ML estimates for real and hypothetical materials (not simulated directly).

With ML-r²SCAN+rVV10, we obtain for YZrSc₂S₇ (P3m1, #156) an incompressibility of 41.7 GPa.